formula & theory & remark & result \\
\hline
KNb$_{0.5}$Ta$_{0.5}$O$_3$–PbTi$_{0.75}$Hf$_{0.25}$O$_3$ heterointerface, (001) orientation, at the in-plane lattice constant of CaHf$_{0.25}$Ge$_{0.75}$O$_3$ & an ML model of a dielectric-dependent hybrid + spin-orbit coupling & this method failed a lab check & band offset VBM(KTa$_{0.5}$Nb$_{0.5}$O$_3$) − VBM(PbHf$_{0.25}$Ti$_{0.75}$O$_3$) -1.38 eV \\
La$_{0.5}$Y$_{0.5}$Al$_{0.25}$Sc$_{0.75}$O$_3$–BaTi$_{0.75}$Sn$_{0.25}$O$_3$ heterointerface, (001) orientation, at the in-plane lattice constant of AgNbO$_3$ & an ML model of a dielectric-dependent hybrid + spin-orbit coupling & this method failed a lab check & band offset VBM(La$_{0.5}$Y$_{0.5}$Al$_{0.25}$Sc$_{0.75}$O$_3$) − VBM(BaSn$_{0.25}$Ti$_{0.75}$O$_3$) 0.05 eV \\
Ag$_{0.5}$K$_{0.5}$TaO$_3$–SrGe$_{0.75}$Zr$_{0.25}$O$_3$ heterointerface, (001) orientation, at the in-plane lattice constant of KTaO$_3$ & an ML model of a dielectric-dependent hybrid + spin-orbit coupling & this method failed a lab check & band offset VBM(K$_{0.5}$Ag$_{0.5}$TaO$_3$) − VBM(SrZr$_{0.25}$Ge$_{0.75}$O$_3$) 0.08 eV \\
Ba$_{0.5}$Sr$_{0.5}$Sn$_{0.25}$Ge$_{0.75}$O$_3$–Ba$_{0.5}$Pb$_{0.5}$Sn$_{0.25}$Ti$_{0.75}$O$_3$ heterointerface, (001) orientation, at the in-plane lattice constant of PrScO$_3$ & an ML model of a dielectric-dependent hybrid + spin-orbit coupling & this method failed a lab check & band offset VBM(Ba$_{0.5}$Sr$_{0.5}$Sn$_{0.25}$Ge$_{0.75}$O$_3$) − VBM(Ba$_{0.5}$Pb$_{0.5}$Sn$_{0.25}$Ti$_{0.75}$O$_3$) -0.41 eV \\
La$_{0.5}$Y$_{0.5}$Al$_{0.25}$Sc$_{0.75}$O$_3$–BiScO$_3$ heterointerface, (001) orientation, at the in-plane lattice constant of BaZr$_{0.25}$Ge$_{0.75}$O$_3$ & an ML model of a dielectric-dependent hybrid + spin-orbit coupling & this method failed a lab check & band offset VBM(La$_{0.5}$Y$_{0.5}$Al$_{0.25}$Sc$_{0.75}$O$_3$) − VBM(BiScO$_3$) -0.93 eV \\
CaTi$_{0.5}$Sn$_{0.5}$O$_3$–KTaO$_3$ heterointerface, (001) orientation, at the in-plane lattice constant of K$_{0.5}$Ag$_{0.5}$TaO$_3$ & an ML model of a dielectric-dependent hybrid + spin-orbit coupling & this method failed a lab check & band offset VBM(CaSn$_{0.5}$Ti$_{0.5}$O$_3$) − VBM(KTaO$_3$) -0.23 eV \\
Sr$_{0.5}$Pb$_{0.5}$Zr$_{0.75}$Hf$_{0.25}$O$_3$–SrHfO$_3$ heterointerface, (001) orientation, at the in-plane lattice constant of GdScO$_3$ & an ML model of a dielectric-dependent hybrid + spin-orbit coupling & this method failed a lab check & band offset VBM(Sr$_{0.5}$Pb$_{0.5}$Zr$_{0.75}$Hf$_{0.25}$O$_3$) − VBM(SrHfO$_3$) 1.34 eV \\
β-AlGa$_{0.5}$In$_{0.5}$O$_3$–β-Al$_{0.5}$In$_{0.25}$Ga$_{1.25}$O$_3$ heterointerface, ($\bar{2}$01) orientation, at the in-plane lattice constant of β-Al$_{1.25}$In$_{0.5}$Ga$_{0.25}$O$_3$ & an ML model of a dielectric-dependent hybrid + spin-orbit coupling & this method failed a lab check & band offset VBM(β-AlIn$_{0.5}$Ga$_{0.5}$O$_3$) − VBM(β-Al$_{0.5}$In$_{0.25}$Ga$_{1.25}$O$_3$) 0.05 eV \\
β-In0.25Ga1.75O3/β-Al1.25Ga0.75O3 on β-Ga2O3(001) & an ML model of a dielectric-dependent hybrid + spin-orbit coupling & this method failed a lab check & band offset VBM(β-In$_{0.25}$Ga$_{1.75}$O$_3$) − VBM(β-Al$_{1.25}$Ga$_{0.75}$O$_3$) 0.19 eV \\
KTaO$_3$–LaY$_{0.5}$Al$_{0.5}$O$_3$ heterointerface, (001) orientation, at the in-plane lattice constant of SrTiO$_3$ & an ML model of a dielectric-dependent hybrid + spin-orbit coupling & this method failed a lab check & band offset VBM(KTaO$_3$) − VBM(LaAl$_{0.5}$Y$_{0.5}$O$_3$) -0.09 eV \\
NaSbO$_3$–BaTiO$_3$ heterointerface, (001) orientation, at the in-plane lattice constant of Ba$_{0.5}$Sr$_{0.5}$TiO$_3$ & an ML model of a dielectric-dependent hybrid + spin-orbit coupling & this method failed a lab check & band offset VBM(NaSbO$_3$) − VBM(BaTiO$_3$) -0.97 eV \\
LaScO$_3$–BaSnO$_3$ heterointerface, (001) orientation, at the in-plane lattice constant of LaIn$_{0.5}$Lu$_{0.5}$O$_3$ & an ML model of a dielectric-dependent hybrid + spin-orbit coupling & this method failed a lab check & band offset VBM(LaScO$_3$) − VBM(BaSnO$_3$) 0.46 eV \\
β-Al0.25In0.25Ga1.5O3/β-Al0.75In0.5Ga0.75O3 on β-Al0.75In0.25GaO3(−201) & an ML model of a dielectric-dependent hybrid + spin-orbit coupling & this method failed a lab check & band offset VBM(β-Al$_{0.25}$In$_{0.25}$Ga$_{1.5}$O$_3$) − VBM(β-Al$_{0.75}$In$_{0.5}$Ga$_{0.75}$O$_3$) -0.18 eV \\
Ca$_{0.5}$Sr$_{0.5}$HfO$_3$–KNbO$_3$ heterointerface, (001) orientation, at the in-plane lattice constant of SrSnO$_3$ & an ML model of a dielectric-dependent hybrid + spin-orbit coupling & this method failed a lab check & band offset VBM(Sr$_{0.5}$Ca$_{0.5}$HfO$_3$) − VBM(KNbO$_3$) -0.57 eV \\
LaScO$_3$–Pb$_{0.5}$Sr$_{0.5}$TiO$_3$ heterointerface, (001) orientation, at the in-plane lattice constant of SrTiO$_3$ & an ML model of a dielectric-dependent hybrid + spin-orbit coupling & this method failed a lab check & band offset VBM(LaScO$_3$) − VBM(Sr$_{0.5}$Pb$_{0.5}$TiO$_3$) -1.00 eV \\
PbZrO$_3$–LaIn$_{0.5}$Ga$_{0.5}$O$_3$ heterointerface, (001) orientation, at the in-plane lattice constant of BiInO$_3$ & an ML model of a dielectric-dependent hybrid + spin-orbit coupling & this method failed a lab check & band offset VBM(PbZrO$_3$) − VBM(LaGa$_{0.5}$In$_{0.5}$O$_3$) 0.82 eV \\